Surrogate-model predictions

ML-predicted r²SCAN gives interstitial Mn diffusion in tetragonal TiO2 (titanium dioxide) (P4_2/mnm) (rutile, doubly positive) a migration barrier of 0.76 eV.
ML-estimated r²SCAN predicts that interstitial N diffusion in orthorhombic HfO2 (hafnia) (Pca2_1) (polar orthorhombic, singly negative) has a migration barrier of 0.89 eV.